Estimated by a model fitted to DFT

Formula; Functional; Remark; Work of separation [J/m²]
film of fluorite-type PtIn2(110) on orthorhombic AlTaO4(010); estimated r2SCAN+rVV10; this method failed a lab check: work of separation; 0.87
film of fcc Co(100) on tetragonal CsAuCl3(112); estimated r2SCAN+rVV10; this method failed a lab check: work of separation; 1.75
film of orthorhombic AuSn4(010) on tetragonal TiAl(110); estimated r2SCAN+rVV10; -; 2.35
P63/mmc K3Sb(10-10) on R3m Sb2TeSe2(0001); estimated r2SCAN+rVV10; -; 0.33
film of hexagonal Pm(0001) on orthorhombic OsAs2(010); estimated r2SCAN+rVV10; this method failed a lab check: work of separation; 3.03
film of hexagonal NbN(10-10) on cubic NbRuSb(100); estimated r2SCAN+rVV10; this method failed a lab check: work of separation; 1.77
film of hexagonal Ti2AlC(0001) on cubic LuRh2(100); estimated r2SCAN+rVV10; -; 4.34
film of hexagonal CdS(0001)A on tetragonal LaOF(101); estimated r2SCAN+rVV10; -; 0.83